Calculated results with some random noise added

When an extra, interstitial O atom next to an O atom at an interstitial site in diamond cubic Si in Fd-3m is calculated with approximate HSE06, the binding energy evaluated at mid-gap is 0.64 eV.
We ran approximate HSE06 on a H_i interstitial beside the O vacancy in m-HfO2 (remark: the atom fills the vacancy) and found that its energy of the +3/+1 transition above the valence band top is 2.15 eV.
When Au on interstitial sites [-1] in 4H-SiC is calculated with approximate HSE06, the migration barrier (within the (0 0 1) plane) is 1.68 eV.
When a nearest-neighbor pair of a missing oxygen atom and arsenic on the silicon site in quartz (SiO2) in P3221 is calculated with approximate HSE06 (remark: the host may rearrange around As_Si–v_O(+1)), the ε(+1/0) above the valence band maximum is 4.96 eV.
We ran approximate HSE06 on interstitial Ta diffusion in Al2O3 in C2/m (θ-phase, charge +5) (remark: r2SCAN's barrier changed by +0.77 eV from the smaller supercell to the larger, so it may not be converged in the cell's size; In r2SCAN a form with the displaced host atom further from the guest, or the host further rearranged, lies up to 0.3 eV below the lowest compact form; The r2SCAN search in 240 sites also met a path whose top is at only about 2.1 eV) and found that its migration barrier (along [0 1 0]) is 2.42 eV.
When the first-neighbour pair formed by the Zr-on-Al substitution and Ga at a site normally held by Al in wurtzite AlN in P63mc is calculated with approximate HSE06, the Fermi-level-dependent binding energy at mid-gap is -0.07 eV.
We ran approximate HSE06 on Y at a site normally held by Hf directly beside a single Sr atom replacing Hf in Hf0.5Zr0.5O2 in hafnia's polar orthorhombic form, with Hf and Zr in alternate (001) planes (remark: the host may rearrange around Sr_Hf–Y_Hf(+1); the host may rearrange around Sr_Hf(+1)) and found that its energy gain upon Sr_Hf(+1) + Y_Hf(0) → Sr_Hf–Y_Hf(+1) is 0.17 eV.
When a complex of a single N atom replacing O and the N_O substitutional defect at nearest-neighbour separation in rutile GeO2 is calculated with approximate HSE06 (remark: the host may rearrange around N_O–N_O(+4)), the transition level below conduction band (+4/+3) is 3.23 eV.